compound, symmetry, case, functional, remark, result
In2SnO5, Cmcm, Mg on In's site, ML-DD-RSH-CAM, further charges may be stable, acceptor ionization energy (0/-1) 2.28 eV
aluminum containing dissolved boron at 500 kelvin, -, -, ML-r2SCAN meta-GGA, -, GB segregation free energy -0.84 eV
RbSbCl, R-3m, -, ML-HSE06 hybrid DFT, -, predicted energy gap 1.16 eV
film of cubic InSb (100) on monoclinic NbSb2 (20-1), -, -, ML-r2SCAN+rVV10, this method failed a lab check, work per unit area to separate the interface into two free surfaces 1.14 J/m^2
Hg·NH3, Aem2, -, "ML-r2SCAN, quasi-harmonic to first order", -, average linear CTE at room temperature (r2SCAN) 23.1 ×10⁻⁶ K⁻¹
C11Na13N5O5, Pmmn, -, ML-r2SCAN+rVV10, -, E_f -0.74 eV/atom
Fe3In2Ga2, C2/m, -, ML-r2SCAN meta-GGA, -, plasma energy 3.21 eV
ReCo2Zr5Y6N2, Pmm2, -, ML-r2SCAN meta-GGA, -, ρ(300 K) 126 μΩ-cm
melt-quenched amorphous Mo13Ge46Te26Se15 (at.%), -, -, ML-r2SCAN+rVV10, a learned potential made the glass, density (d) 5.47 g/cm3
FeLa6C4, R3c, -, "ML-r2SCAN, quasi-harmonic to first order", -, average linear CTE at room temperature (r2SCAN) 8.1 ×10⁻⁶ K⁻¹
Hg2In2Mg5Te5S5, I4/m, -, ML-r2SCAN+rVV10, -, mh 0.85 mₑ
NiMgTe, P-3m1, -, ML-r2SCAN+rVV10, -, compression modulus 55 GPa
Bi3Ni6Cu3Te14S, P3m1, -, ML-r2SCAN meta-GGA, -, plasma energy 2.54 eV
a-Fe62Co32W6 (at.%), -, -, ML-r2SCAN meta-GGA, a learned potential made the glass, density (d) 8.99 g/cm3
GaInSbAs(10-10) slab, P3m1, -, ML-RPBE, -, E_ads of OH (RPBE) 0.21 eV
amorphous Ge92Ti8 oxide, -, -, ML-r2SCAN meta-GGA, a learned potential made the glass, formation energy per atom (ΔEf) -2.17 eV/atom
melt-quenched amorphous Ge35Si37Te28 (at.%), -, -, ML-r2SCAN+rVV10, a learned potential made the glass, formation energy per atom (E_form) 0.13 eV/atom
Al3AuCo2, P4/mmm, -, ML-r2SCAN meta-GGA, -, predicted energy gap 0.00 eV
AlP/In0.125Al0.3125Ga0.5625As0.625P0.375 on AlAs0.4375P0.5625(001), -, -, ML-HSE06 + spin-orbit coupling, this method failed a lab check, conduction band discontinuity ΔEc (positive if higher in In0.125Al0.3125Ga0.5625As0.625P0.375) 0.58 eV
RbSbSe2(11-23) slab, R-3m, -, ML-r2SCAN meta-GGA, -, E_surf 0.18 J/m^2
Sn2Ce3S2, C2/m, -, ML-r2SCAN+rVV10, -, modulus of rigidity (G) 32.0 GPa
film of cubic Ba2MgWO6 (100) on tetragonal CuInSe2 (110), -, -, ML-r2SCAN+rVV10, this method failed a lab check, work per unit area to separate the interface into two free surfaces 0.75 J/m^2
Nb2Ag12Te3MoS, R-3m, -, ML-r2SCAN meta-GGA, -, predicted energy gap 0.00 eV
Nb6Mn5Y11B4O9, C2/m, -, ML-r2SCAN meta-GGA, -, predicted energy gap 0.00 eV
W4ReAl5Ta6(11-21) slab, P-62m, -, ML-r2SCAN meta-GGA, -, work function Φ 4.39 eV
Fm-3m Pd(100) on P4/nmm BiOI(001), -, -, ML-r2SCAN+rVV10, this method failed a lab check, work per unit area to separate the interface into two free surfaces 0.98 J/m^2
AlFe2Er, Pmma, -, ML-r2SCAN meta-GGA, -, modulus of rigidity (G) 59 GPa
"AlAs0.375Sb0.625/In0.3125Al0.6875As0.875Sb0.125 heterojunction, strained to InP (001)", -, -, ML-HSE06 + spin-orbit coupling, this method failed a lab check, valence band discontinuity ΔEv (positive if higher in AlAs0.375Sb0.625) 0.30 eV
melt-quenched amorphous Se75In25, -, -, ML-r2SCAN+rVV10, a learned potential made the glass, elastic modulus 23.8 GPa
melt-quenched amorphous (ZnO)0.55(SiO2)0.45, -, -, ML-r2SCAN+rVV10, a learned potential made the glass, density (d) 3.78 g/cm3
La3YZr4F28, Amm2, -, ML-r2SCAN meta-GGA, -, mh 15.2 mₑ
AgLa3N, Pnma, -, ML-r2SCAN meta-GGA, -, modulus of rigidity (G) 24.8 GPa